Rough figures, taken from calculations and perturbed at random

HfZrO4 [Pc], Mg on Hf's site next to Y on Hf's site, an ordered alloy by approximate HSE06 (remark: Mg_Hf–Y_Hf can rearrange into a lower defect; the host may rearrange around Mg_Hf(+1); a lower state of Mg_Hf(+1) may be missing) -> binding energy of the complex for (Mg_Hf-Y_Hf) (q = 0) formed from Mg_Hf (q = +1) + Y_Hf (q = -1) (> 0 is attractive) 1.27 eV
monoclinic gallium(III) oxide, carbon–tin complex (C_O–Sn_Ga) by approximate HSE06 -> binding energy of the complex for (C_O-Sn_Ga) (q = -1) formed from C_O (q = -2) + Sn_Ga (q = +1) (> 0 is attractive) 1.69 eV
hexagonal lanthana, aluminum–silicon complex (Al_La–Si_La) by approximate HSE06 -> binding energy of the complex for E_F at the CBM (> 0 is attractive) 0.03 eV
zinc-blende indium phosphide [No. 216], carbon–zinc complex (C_P–Zn_In) by approximate HSE06 -> binding energy of the complex for E_F at the CBM (> 0 is attractive) -0.36 eV
wurtzite AlN [P63mc], Ge on Al's site next to a vacancy of N by approximate HSE06 -> binding energy of the complex for (Ge_Al-V_N) (q = -2) formed from Ge_Al (q = -1) + V_N (q = -1) (> 0 is attractive) 2.46 eV
4H-silicon carbide, boron–gallium complex (B_Si–Ga_Si) by approximate HSE06 -> binding energy of the complex for (B_Si-Ga_Si) (q = 0) formed from B_Si (q = 0) + Ga_Si (q = 0) (> 0 is attractive) 0.62 eV
monoclinic zirconium dioxide [No. 14], lanthanum–fluorine complex (La_Zr–F_i) by approximate HSE06 (remark: the host may rearrange around La_Zr–F_i(0); the host may rearrange around F_i(0); F_i can rearrange into a lower defect) -> binding energy of the complex for (La_Zr-F_i) (q = 0) formed from La_Zr (q = 0) + F_i (q = 0) (> 0 is attractive) 2.29 eV
monoclinic hafnia, zirconium–vacancy complex (Zr_Hf–V_O) by approximate HSE06 -> binding energy of the complex for (Zr_Hf-V_O) (q = +1) formed from Zr_Hf (q = 0) + V_O (q = +1) (> 0 is attractive) -0.02 eV
zinc-blende cadmium telluride, vacancy–hydrogen complex (V_Cd–H_i) by approximate HSE06 -> binding energy of the complex for E_F at the CBM (> 0 is attractive) 0.79 eV
ZB gallium arsenide, gallium–oxygen complex (Ga_As–O_As) by approximate HSE06 -> binding energy of the complex for (Ga_As-O_As) (q = 0) formed from Ga_As (q = -1) + O_As (q = +1) (> 0 is attractive) 0.9 eV
wurtzite gallium nitride, boron–vacancy complex (B_Ga–V_Ga) by approximate HSE06 (remark: B_Ga–v_Ga(+2) can rearrange into a lower defect; the host may rearrange around B_Ga–v_Ga(+2); B_Ga–v_Ga can rearrange into a lower defect) -> binding energy of the complex for (B_Ga-V_Ga) (q = +2) formed from B_Ga (q = +1) + V_Ga (q = +1) (> 0 is attractive) 0.46 eV
carbon (C) [No. 227], germanium–silicon complex (Ge_C–Si_C) by approximate HSE06 -> binding energy of the complex for (Ge_C-Si_C) (q = +1) formed from Ge_C (q = 0) + Si_C (q = 0) + h⁺ (> 0 is attractive) -2.6 eV